ML-r2SCAN with hybrid band edges predicts that a SiGe3 channel with an amorphous Mg0.6Nb0.4O1.16N0.29 dielectric (remark: a learned potential made the glass; this method failed a lab check) has an electron barrier of 1.25 eV.
ML-r2SCAN with hybrid band edges predicts that a GaSb channel with an amorphous Sc0.7Y0.3O0.91N0.39 dielectric (remark: a learned potential made the glass; this method failed a lab check) has an electron barrier of 1.72 eV.
ML-r2SCAN with hybrid band edges gives a 4H-SiC channel with an amorphous Al0.8Dy0.2O1.5 dielectric (remark: a learned potential made the glass; this method failed a lab check; 4f levels left out) an electron barrier of 0.91 eV.
ML-r2SCAN with hybrid band edges predicts that a Ge channel with an amorphous Al0.5Si0.5O1.27N0.32 dielectric (remark: a learned potential made the glass; this method failed a lab check) has an electron barrier of 3.39 eV.
ML-r2SCAN with hybrid band edges predicts that a GaN channel with an amorphous Be2Er2O5 dielectric (remark: a learned potential made the glass; this method failed a lab check; 4f levels left out) has an electron barrier of 1.95 eV.
ML-r2SCAN with hybrid band edges gives amorphous Sc0.8Ba0.2O1.4 on SiGe (remark: a learned potential made the glass; this method failed a lab check) an electron barrier of 2.09 eV.
ML-r2SCAN with hybrid band edges gives amorphous Sn0.5Si0.5O1.27Sc0.32 on Ge (remark: a learned potential made the glass; this method failed a lab check) an electron barrier of 1.99 eV.
ML-r2SCAN with hybrid band edges gives a GaN channel with an amorphous Y0.7Zn0.3O1.35 dielectric (remark: a learned potential made the glass; this method failed a lab check) an electron barrier of 0.82 eV.
ML-r2SCAN with hybrid band edges predicts that amorphous InTaO4 on 4H-SiC (remark: a learned potential made the glass; this method failed a lab check) has an electron barrier of -0.61 eV.
ML-r2SCAN with hybrid band edges predicts that an InGaAs2 channel with an amorphous Si2Ta2O9 dielectric (remark: a learned potential made the glass; this method failed a lab check) has an electron barrier of 2.51 eV.
ML-r2SCAN with hybrid band edges gives a 4H-SiC channel with an amorphous SrMgO2 dielectric (remark: a learned potential made the glass; this method failed a lab check) an electron barrier of -0.27 eV.
ML-r2SCAN with hybrid band edges gives a GaN channel with an amorphous Y0.9Tm0.1O1.5 dielectric (remark: a learned potential made the glass; this method failed a lab check; 4f levels left out) an electron barrier of 1.32 eV.
ML-r2SCAN with hybrid band edges gives a GaN channel with an amorphous Nb0.8P0.2O2.5 dielectric (remark: a learned potential made the glass; this method failed a lab check) an electron barrier of 0.96 eV.
ML-r2SCAN with hybrid band edges predicts that amorphous Nd0.5Y0.5O1.09N0.27 on InGaAs2 (remark: a learned potential made the glass; this method failed a lab check; 4f levels left out) has an electron barrier of 2.02 eV.
ML-r2SCAN with hybrid band edges predicts that a 4H-SiC channel with an amorphous Dy0.7Al0.3O1.5 dielectric (remark: a learned potential made the glass; this method failed a lab check; 4f levels left out) has an electron barrier of 0.36 eV.
ML-r2SCAN with hybrid band edges gives a Ga2AsSb channel with an amorphous Y0.8Pr0.2O1.5 dielectric (remark: a learned potential made the glass; this method failed a lab check; 4f levels left out) an electron barrier of 2.25 eV.